At the ML-HSE06 with spin–orbit coupling level, the CdSTe (75% Te)–Hg0.25Cd0.75S0.0625Te0.9375 heterointerface grown on CdTe(001) (remark: this method failed a lab check) shows a conduction band step from the first layer to the second layer of -0.15 eV.

According to ML-HSE06 with spin–orbit coupling, the In0.5Al0.375Ga0.125As–In0.25Al0.5625Ga0.1875As heterointerface grown on InP(001) (remark: this method failed a lab check) has a conduction band step from the first layer to the second layer of 0.28 eV.